Surrogate-model predictions (not simulated directly).

At the ML-r²SCAN level, TiRh6Ga in P4/mmm shows an elastic constant C<sub>66</sub> of 136.3 GPa. According to ML-r²SCAN, orthorhombic Pt<sub>3</sub>CuS<sub>6</sub> in Cmmm has an elastic constant C<sub>66</sub> of 64.9 GPa. According to ML-r²SCAN, tetragonal CaAuY<sub>2</sub>Ga in I4mm has an elastic constant C<sub>66</sub> of 34.1 GPa. At the ML-r²SCAN+U level, triclinic Cs<sub>2</sub>RbRuO<sub>3</sub> in P-1 shows an elastic constant C<sub>66</sub> of 12.2 GPa. At the ML-r²SCAN level, monoclinic Ni<sub>2</sub>TiSi<sub>2</sub>O<sub>8</sub> in P2<sub>1</sub>/c shows an elastic constant C<sub>66</sub> of 73.3 GPa. At the ML-r²SCAN level, ScCoNbIr2 in I-4m2 shows an elastic constant C<sub>66</sub> of 103.0 GPa. At the ML-r²SCAN level, ZrAl5Fe3Ni9Pt3 in P4/mmm shows an elastic constant C<sub>66</sub> of 75.2 GPa. At the ML-r²SCAN level, tetragonal AcNbON<sub>2</sub> in P4mm shows an elastic constant C<sub>66</sub> of 126.7 GPa.